Machine-learning estimates for known or invented materials.

ML-r²SCAN+rVV10 run on P2PtRb2 (Cmcm) finished: mh = 0.60 m_0
ML-r2SCAN meta-GGA run on B44C3 (I4) finished: total (electronic + ionic) dielectric constant = 10.0
ML-r²SCAN on a learned potential's paths run on yttrium metaphosphate (P2_1/m), Va(Y) migration, ion charge: 3, path: the easiest finished: E_mig = 2.68 eV
ML-r2SCAN meta-GGA run on tungsten containing dissolved aluminum at 800 kelvin finished: ΔG_seg at grain boundaries = -0.54 eV
ML-r²SCAN+U run on Ge2KNaO3 (R32) finished: ΔEf = -1.60 eV per atom
ML-r²SCAN+rVV10 and HSE06 run on Cl2Cu3O6Te2 (C2/m) finished: total (electronic + ionic) dielectric constant = 10.9
ML-r2SCAN meta-GGA run on CsRbSiSe3 (C2/m), (20-1) surface finished: E_surf = 0.15 J/m2
ML-r²SCAN+rVV10 run on orthorhombic Ca2SnO4(010)/rhombohedral SrCN2(11-20) (remark: this method failed a lab check) finished: work of separation W_sep = 1.31 J/m2
ML-r²SCAN+rVV10 run on (013) ClFe4I3O4 surface (Amm2) finished: E_surf = 0.31 J/m2
ML-HSE06 hybrid DFT run on amorphous Ga2O3–MgO (66.7 mol% Ga2O3, 33.3 mol% MgO) (remark: a learned potential made the glass) finished: predicted Eg (with band tails) = 4.14 eV
an ML model of the study of a defect (r²SCAN, against HSE06's band edges) run on Lu6MoO12 (R-3), substitutional Sr on the Lu site (remark: further charges may be stable) finished: mid-gap defect formation energy in the most favourable chemical-potential limit = 1.18 eV
ML-r2SCAN meta-GGA run on NiCo3Ga2 (P4/mmm) finished: predicted Eg = 0.00 eV
ML-HSE06 + spin-orbit coupling run on interface of ZnCdSe (Zn fraction 0.25) with MgSeTe (Te fraction 0.6875), pseudomorphic on InP(001) (remark: this method failed a lab check) finished: valence band offset ΔEv (positive if lower in the second layer) = -0.29 eV
ML-r²SCAN+rVV10 run on YMoSi2 (Pnma), (010) surface finished: E_surf = 1.90 J/m2
ML-r2SCAN meta-GGA run on copper containing dissolved cadmium at 850 kelvin finished: ΔG_seg at grain boundaries = -0.49 eV
ML-r2SCAN meta-GGA run on Ag7CsO4Pd4Zn16 (Pc) finished: plasma frequency = 3.60 eV